Mn₃Co₁₈Ni₁₂Ge₅Sb₂ in P-6m2; ML-r²SCAN; ρ0 × λ: 15.1 ×10⁻¹⁶ Ω m²